Machine-learning estimates, not calculations

Calculations on Mo on Hf's site next to interstitial Ni in HfO2 (Pca21) with ML-estimated HSE06 hybrid DFT yield a pairing energy for neutral pair from neutral constituents (positive means attraction) of 0.57 eV.